A fitted model's guesses for possibly hypothetical materials (not first-principles results)

ML-r²SCANh run on orthorhombic Mg₅Cd₅Te₈S₂ (space group #20) finished: clamped-ion dielectric permittivity ε(∞) = 5.61
ML-r²SCAN+rVV10 with HSE06 band edges run on Ni₂B(101)/RbLuS₂(0001) contact (remark: this method failed a lab check) finished: barrier height ΦBn = 3.04 eV
ML-r²SCAN on a learned potential's paths run on rhombohedral calcium manganese oxide (Ca₃MnO₄) (space group #166), O interstitial migration, ion charge: 2, path: the easiest finished: diffusion barrier = 0.72 eV
ML-r²SCAN+D3 run on a-As–Te–Se–S (12 at.% As, 8 at.% Te, 51 at.% Se and 29 at.% S) (remark: a learned potential made the glass) finished: estimated Eg excluding tail states = 1.59 eV
an ML model of a dielectric-dependent hybrid + spin-orbit coupling run on KNbO₃/PbHf₀.₂₅Sn₀.₇₅O₃, (001) orientation, at the in-plane lattice constant of Ba₀.₅Pb₀.₅Zr₀.₅Sn₀.₅O₃ (remark: this method failed a lab check) finished: conduction band step from KNbO₃ to PbHf₀.₂₅Sn₀.₇₅O₃ = 1.07 eV
ML-r²SCAN+rVV10 with HSE06 band edges run on Cs2MgSiTe4 (space group P2/c), Al on Si's site (remark: further charges may be stable) finished: trap level Et − Ev (0/-) = 0.63 eV
ML-HSE06 run on monoclinic Tb₃ONSe₂ (space group #12), Mg replacing Tb (remark: further charges may be stable; 4f levels left out) finished: trap level Et − Ev (0/-) = 0.47 eV
ML-r²SCAN+rVV10 run on double-layer PbBi₂Se₄ (remark: this method failed a lab check) finished: ideal work of separation = 0.294 J/m²
ML-r²SCAN run on monoclinic Mg-Au-In compound Mg₃AuIn (space group #12) finished: shear modulus μ = 21.0 GPa
ML-r²SCAN run on cubic Li₄Al₃HSi₃O₁₂ (space group #218), (110) surface finished: ionization energy = 5.95 eV
ML-r²SCAN+rVV10 run on amorphous Zn52In25Cr23 oxide (remark: a learned potential made the glass) finished: density = 5.78 g/cm3
ML-r²SCAN run on C14H20BN (space group P21/m), (10-2) surface finished: ionization energy = 4.99 eV